hexagonal Y2ZnSe4 (P63mc) was studied in ML-r2SCAN+rVV10, where its bulk modulus equals 60 GPa.

Within ML-PBEsol, tetragonal Ti2As3Se (P4mm) is found to have a bulk modulus of 117 GPa.

Within ML-r2SCAN, hexagonal Bi(LaF4)3 (P63/m) is found to have a bulk modulus of 93 GPa.

K4SiO4 (P-421c) was studied in ML-r2SCAN, where its bulk modulus equals 40.6 GPa.